orthorhombic Na<sub>2</sub>PtBr<sub>3</sub>Cl in No. 38 was studied in ML-r²SCAN+rVV10, where its electron density of states mass equals 0.9 m_e.

triclinic P<sub>4</sub>H<sub>24</sub>C<sub>27</sub>N<sub>2</sub>O<sub>3</sub> in No. 2 was studied in ML-r²SCAN+SOC, where its conduction spin splitting coefficient α equals 0.000 eV Å.

orthorhombic K<sub>2</sub>BiGaS<sub>4</sub> in No. 31 was studied in ML-r²SCAN, where its elastic constant (C13) equals 16 GPa.

Within ML-r²SCAN+rVV10, triclinic ScAsS<sub>4</sub> in No. 2 is found to have a highest longitudinal phonon frequency at gamma of 469 cm-1.